# Properties predicted by machine learning for materials that may not exist

FeRh2 (Fd-3m)
functional: ML-DFT-r2SCAN
remark: without LO-TO splitting
highest optical phonon frequency at Γ: 256 cm^-1

nickel(001)/magnesium oxide (110) (rock salt structure) interface
functional: ML-r2SCAN+rVV10 with HSE06 band edges
n-type barrier height: 3.1 eV

ordered MgTe$_{0.5}$Se$_{0.5}$ (R3m, #160), $\mathrm{Te_{Mg}}$ center
functional: ML-DD-RSH-CAM
remark: further charges may be stable
E(1-/0) - E$_{VBM}$: 2.2 eV

Lu2Ni2In (Immm)
functional: ML-DFT-r2SCAN
E$_{form}$: -0.5 eV per atom

tetragonal iron palladium (100) contact to perovskite yttrium scandate (001)
functional: ML-r2SCAN+rVV10 with HSE06 band edges
remark: this method failed a lab check
n-type barrier height: 2.8 eV

LaSc$_{3}$Ge$_{3}$ (R3c, #161)
functional: ML-HSEsol
estimated E$_{gap}$: 0.0 eV

CaZr(AsO$_{4}$)$_{2}$ (C2/m, #12)
functional: ML-DFT-r2SCAN
isotope-pure κ$_{ph}$ at room temperature, averaged over directions (BTE, r2SCAN): 2.9 W/(m K)

NiGaS3 (P-1)
functional: ML-DFT-HSE06
estimated E$_{gap}$: 1.0 eV

TlNbO(P$_{2}$O$_{7}$) (P2$_{1}$/c, #14)
functional: ML-DFT-HSE06
high-frequency dielectric constant ε$_{∞}$: 3.2

ordered Ge$_{0.125}$Si$_{0.875}$C (C2, #5), (110) facet
functional: ML-DFT-r2SCAN
IP: 5.5 eV

AgSi2Te4 (P4332)
functional: ML-r2SCAN+rVV10
compression modulus: 32 GPa

indium(101)/TiO2-terminated barium titanate (001) (cubic perovskite structure) interface
functional: ML-r2SCAN+rVV10
remark: this method failed a lab check
work of separation (WoS): 0.8 J/m²

Sn$_{4}$(CO$_{3}$)I$_{6}$·H$_{2}$O (P2$_{1}$/m, #11)
functional: ML-r2SCAN+rVV10
E$_{form}$: -0.9 eV per atom

TlTi4VO8 (C2/m)
functional: ML-r2SCAN+U
E$_{form}$: -2.8 eV per atom

Ca$_{2}$NdRuO$_{6}$ (P2$_{1}$/c, #14)
functional: ML-r2SCAN and HSE06
high-frequency dielectric constant ε$_{∞}$: 4.8

Pt$_{2}$TaGa$_{3}$ (Immm, #71)
functional: ML-DFT-r2SCAN
modulus of rigidity: 59 GPa

Sc$_{6}$GeTe$_{2}$ (P$\bar{6}$2m, #189), (10$\bar{1}$0) facet
functional: ML-DFT-r2SCAN
DFT-r2SCAN adsorption energy of atomic carbon: 1.0 eV

AuTl$_{2}$ (I4/mcm, #140), single Tl ↔ Au site swap, charge: 0
functional: ML-DFT-r2SCAN
formation energy of a close antisite pair: 1.0 eV

BaSi$_{7}$P$_{10}$ (P1, #1)
functional: ML-DFT-HSE06
E$_{form}$: -0.4 eV per atom

Nb$_{3}$P$_{2}$ (Fddd, #70), $\mathrm{V_{P}}^{0}$ center, P-rich growth conditions
functional: ML-DFT-r2SCAN
ΔE$_{f}$: 3.5 eV

La$_{3}$MoPt (Cmcm, #63)
functional: ML-DFT-r2SCAN
compression modulus: 50 GPa

Hg solute in Ni at 600 K
functional: ML-DFT-r2SCAN
segregation free energy at grain boundaries (ΔF$_{seg}$): -0.8 eV

amorphous Ge18S59Se23
functional: ML-DFT-HSE06
remark: a learned potential made the glass
estimated bandgap energy with band tails omitted: 2.9 eV

LaSCl (P4/nmm, #129)
functional: ML-DFT-r2SCAN
high-frequency dielectric constant ε$_{∞}$: 5.2

amorphous Ge6Si12S82
functional: ML-r2SCAN+D3
remark: a learned potential made the glass
estimated bandgap energy with band tails omitted: 2.6 eV

Sr$_{2}$AuS$_{2}$F$_{2}$ (P$\bar{4}$m2, #115)
functional: ML-r2SCAN+rVV10
compression modulus: 66 GPa

CdGaON (Pmn2$_{1}$, #31)
functional: ML-DD-RSH-CAM with spin-orbit coupling
estimated E$_{gap}$: 2.0 eV

InAlP (In fraction 0.8125)/In$_{0.5}$Al$_{0.25}$Ga$_{0.25}$As grown on InP(001)
functional: ML-HSE06 + spin-orbit coupling
remark: this method failed a lab check
valence band lineup (In$_{0.8125}$Al$_{0.1875}$P measured from In$_{0.5}$Al$_{0.25}$Ga$_{0.25}$As): -0.4 eV

La3CdScS7 (P63), at 300 K
functional: ML-DFT-r2SCAN
k$_{L}$ (no isotope scattering): 1.4 W/(m K)

CsBa$_{3}$(SiN$_{2}$)(N$_{3}$)F$_{4}$ (Cmme, #67)
functional: ML-r2SCAN+rVV10
modulus of rigidity: 24 GPa

glassy 50.4Ta$_{2}$O$_{5}$·40SiO$_{2}$·9.6Al$_{2}$O$_{3}$
functional: ML-r2SCAN with HSE06's shift
remark: a learned potential made the glass; this method failed a lab check
estimated Tauc bandgap E$_{g}$: 4.9 eV

KVCl6 (I-4)
functional: ML-DFT-r2SCAN
ε$_{∞}$ (r2SCAN): 4.8